Properties predicted by machine learning:

| formula | symmetry | case | method | remark | E(0/−) - E<sub>VBM</sub> [eV] |
|---|---|---|---|---|---|
| Sr<sub>8</sub>PtSi<sub>2</sub>O<sub>14</sub> | C2 | Al atom occupying a Si lattice site | ML-r2SCAN with HSE06 band edges | further charges may be stable | 0.95 |
| PbSiS₃ | P2₁/c | Al substituting for Si | ML-HSE | further charges may be stable | 0.29 |